Estimates for ideal, clean interfaces

Task: estimate the surrogate r2SCAN+rVV10 result for I4/mmm KrF2(101) on Pnma ThSe2(100).
Answer: interface separation energy 2.17 J m-2

Task: estimate the surrogate r2SCAN+rVV10 result for Li2ZrF6 (10-10) with a LuPd (110) overlayer (remark: this method failed a lab check: work of separation).
Answer: interface separation energy 0.84 J m-2

Task: estimate the surrogate r2SCAN+rVV10 result for Pmmn CuTe(001) on I4/mmm VNi3(112).
Answer: interface separation energy 1.71 J m-2

Q: What does surrogate r2SCAN+rVV10 give for Ta4N5 (100) with a hexagonal NbN (10-10) overlayer?
A: The interface separation energy is 2.16 J m-2.

Q: What does surrogate r2SCAN+rVV10 give for an Al (111)/C-ended Ti3AlC (001) stack (remark: this method has passed no lab check, and failed one on pairs that react)?
A: The work of interfacial separation per unit area is 2.69 J m-2.

Task: estimate the surrogate r2SCAN+rVV10 result for InAs (110) with a Mo2N (001) overlayer (remark: this method failed a lab check: work of separation).
Answer: interface separation energy 1.49 J m-2

Q: What does surrogate r2SCAN+rVV10 give for CuNbO3 (110) with a PbTe (100) overlayer?
A: The interface separation energy is 0.62 J m-2.

Q: What does surrogate r2SCAN+rVV10 give for P4/mmm FePd(101) on Im-3m Nb(100)?
A: The interface separation energy is 3.72 J m-2.

Q: What does surrogate r2SCAN+rVV10 give for Fd-3m LaRu2(100) on Fm-3m ScS(100)?
A: The interface separation energy is 1.88 J m-2.

Task: estimate the surrogate r2SCAN+rVV10 result for LaGa2 (10-12) with an YRh2 (100) overlayer.
Answer: interface separation energy 2.74 J m-2

Task: estimate the surrogate r2SCAN+rVV10 result for P-6m2 MoP(0001) on P-4m2 AlInP2(001) [zincblende (100)] (remark: this method failed a lab check: work of separation).
Answer: interface separation energy 3.4 J m-2

Q: What does surrogate r2SCAN+rVV10 give for TiW (110) [bcc (110)] with a CaAg (001) overlayer?
A: The interface separation energy is 2.22 J m-2.

Q: What does surrogate r2SCAN+rVV10 give for TiO2 (110) (P4_2/mnm) with an Ir2P (100) overlayer (remark: this method failed a lab check: work of separation)?
A: The interface separation energy is 1.36 J m-2.

Q: What does surrogate r2SCAN+rVV10 give for Al(001) on LaGaO3(100) (orthorhombic perovskite structure) (remark: this method failed a lab check: a work of adhesion's change between two substrates)?
A: The work of interfacial separation per unit area is 1.57 J m-2.

Task: estimate the surrogate r2SCAN+rVV10 result for I4/mmm TiAl3(112) on I-42m Ag2ZnSnS4(103) (remark: this method failed a lab check: work of separation).
Answer: interface separation energy 1.86 J m-2

Task: estimate the surrogate r2SCAN+rVV10 result for Cmcm VB(010) on P63/mmc Cd(10-11).
Answer: interface separation energy 3.01 J m-2

Task: estimate the surrogate r2SCAN+rVV10 result for RuTe2 (100) with a Cr (100) overlayer (remark: this method failed a lab check: work of separation).
Answer: interface separation energy 1.93 J m-2

Q: What does surrogate r2SCAN+rVV10 give for Pnma BaCu2S2(001) on Imm2 SrSi6N8(010)?
A: The interface separation energy is 1.4 J m-2.

Q: What does surrogate r2SCAN+rVV10 give for MgPSe3 (0001) with a CdZnTe2 (100) [zincblende (110)] overlayer?
A: The interface separation energy is 0.19 J m-2.

Task: estimate the surrogate r2SCAN+rVV10 result for CuGaSe2 (110) with a LaCd (110) overlayer (remark: this method failed a lab check: work of separation).
Answer: interface separation energy 1.78 J m-2

Task: estimate the surrogate r2SCAN+rVV10 result for Nb2GaC (0001) with a CoPt (101) overlayer.
Answer: interface separation energy 5.2 J m-2

Task: estimate the surrogate r2SCAN+rVV10 result for Cu2SnTe3 (010) with a CoGa3 (100) overlayer.
Answer: interface separation energy 1.27 J m-2

Task: estimate the surrogate r2SCAN+rVV10 result for I4/m Nb4N5(001) on P-6m2 WN(0001).
Answer: interface separation energy 4.36 J m-2

Task: estimate the surrogate r2SCAN+rVV10 result for YPo (100) with a Ti3InN (100) overlayer.
Answer: interface separation energy 1.24 J m-2

Task: estimate the surrogate r2SCAN+rVV10 result for Ti5Se4 (110) with a MnIr (101) overlayer.
Answer: interface separation energy 2.02 J m-2

Task: estimate the surrogate r2SCAN+rVV10 result for Pm-3m AuZn(111) on Immm Sr2PdO3(101) (remark: this method failed a lab check: work of separation).
Answer: interface separation energy 1.29 J m-2

Task: estimate the surrogate r2SCAN+rVV10 result for Nb3Te (110) with an YNi2 (100) overlayer.
Answer: interface separation energy 3.64 J m-2

Task: estimate the surrogate r2SCAN+rVV10 result for SiSe2 (010) with a LaP (100) overlayer.
Answer: interface separation energy 0.42 J m-2

Task: estimate the surrogate r2SCAN+rVV10 result for GaSb (110) with a Sn (100) overlayer (remark: this method failed a lab check: work of separation).
Answer: interface separation energy 0.72 J m-2

Q: What does surrogate r2SCAN+rVV10 give for Fm-3m HfN(100) on Im-3m Fe(100)?
A: The interface separation energy is 2.74 J m-2.

Q: What does surrogate r2SCAN+rVV10 give for P-3m1 Ta2C(0001) on Pm-3m LaMg(110)?
A: The interface separation energy is 2.93 J m-2.

Task: estimate the surrogate r2SCAN+rVV10 result for an Ag (111)/TiAl-ended Ti3AlN (001) stack (remark: this method has passed no lab check, and failed one on pairs that react).
Answer: work of interfacial separation per unit area 2.36 J m-2